Machine-learning estimates (not calculations).

Calculations on Sr₃La₂O₅ (No. 139) with ML-r2SCAN meta-GGA yield a Poisson's ratio σ of 0.254.
Calculations on La6Pb3N2 (I4/mmm) with ML-r2SCAN meta-GGA yield a Poisson's ratio σ of 0.286.
With ML-r2SCAN meta-GGA, we obtain for Ba₆HfGaGe₄Br (No. 195) a Poisson's ratio σ of 0.262.
With ML-r2SCAN meta-GGA, we obtain for La₂MnN₄ (No. 62) a Poisson's ratio σ of 0.317.
Calculations on Y₆As₅ (No. 12) with ML-r2SCAN+rVV10 yield a Poisson's ratio σ of 0.222.
With ML-r2SCAN meta-GGA, we obtain for Y3Mg3CuAu2 (P-62m) a Poisson's ratio σ of 0.341.
Calculations on Ge8H5ClO4 (P-1) with ML-r2SCAN+rVV10 yield a Poisson's ratio σ of 0.246.
With ML-r2SCAN meta-GGA, we obtain for Pd₅CuAu₂ (No. 139) a Poisson's ratio σ of 0.376.
Calculations on CaMgTaSn₆Rh₆ (No. 123) with ML-r2SCAN meta-GGA yield a Poisson's ratio σ of 0.333.
Calculations on Mg₅MnPHO₉ (No. 4) with ML-r2SCAN meta-GGA yield a Poisson's ratio σ of 0.279.
With ML-r2SCAN meta-GGA, we obtain for Ca3In2Pb3O12 (Ia-3d) a Poisson's ratio σ of 0.323.
With ML-r2SCAN meta-GGA, we obtain for Ti4Cu4Pt4Rh3 (P63/mmc) a Poisson's ratio σ of 0.330.
Calculations on ZrIrAs₄ (No. 8) with ML-r2SCAN meta-GGA yield a Poisson's ratio σ of 0.270.
With ML-r2SCAN meta-GGA, we obtain for Ba₃ScTi₂O₉ (No. 164) a Poisson's ratio σ of 0.256.
With ML-r2SCAN meta-GGA, we obtain for NdHf₃F₁₅ (No. 160) a Poisson's ratio σ of 0.314.
With ML-r2SCAN meta-GGA, we obtain for BaZr(AsO₄)₂ (No. 164) a Poisson's ratio σ of 0.278.
With ML-r2SCAN meta-GGA, we obtain for Li3CaY2In8 (Immm) a Poisson's ratio σ of 0.236.
With ML-r2SCAN+rVV10, we obtain for Sr₃Be₂Sb₄ (No. 12) a Poisson's ratio σ of 0.239.
With ML-r2SCAN meta-GGA, we obtain for Nb₃SiC (No. 63) a Poisson's ratio σ of 0.272.
With ML-r2SCAN meta-GGA, we obtain for Lu₄Te₅ (No. 194) a Poisson's ratio σ of 0.261.
Calculations on BaTh₄MgMn₄O₁₄ (No. 143) with ML-r2SCAN+U yield a Poisson's ratio σ of 0.312.
With ML-r2SCAN meta-GGA, we obtain for Ba₄CuRhAu (No. 8) a Poisson's ratio σ of 0.312.
With ML-r2SCAN meta-GGA, we obtain for La₆Zn₁₄FeNi₂Pb₂ (No. 156) a Poisson's ratio σ of 0.307.
Calculations on Mn₇Al (No. 139) with ML-r2SCAN meta-GGA yield a Poisson's ratio σ of 0.201.
Calculations on Ga₂Ge₇ (No. 166) with ML-r2SCAN meta-GGA yield a Poisson's ratio σ of 0.221.
With ML-r2SCAN+U, we obtain for Rb₄Co₃F₁₀ (No. 2) a Poisson's ratio σ of 0.304.
With ML-r2SCAN meta-GGA, we obtain for LuNbC₂ (No. 166) a Poisson's ratio σ of 0.199.
Calculations on Cs₂₁Rb₃As₈S₃₂ (No. 2) with ML-r2SCAN+rVV10 yield a Poisson's ratio σ of 0.302.
Calculations on Fe3GeO (C2/c) with ML-r2SCAN meta-GGA yield a Poisson's ratio σ of 0.345.
Calculations on DyNiO₃ (No. 167) with ML-r2SCAN+U yield a Poisson's ratio σ of 0.314.
Calculations on Ca₄Ta₂Nb₂CoW₂ (No. 24) with ML-r2SCAN meta-GGA yield a Poisson's ratio σ of 0.291.
Calculations on AgZrCu4Zn2 (P4/mmm) with ML-r2SCAN meta-GGA yield a Poisson's ratio σ of 0.382.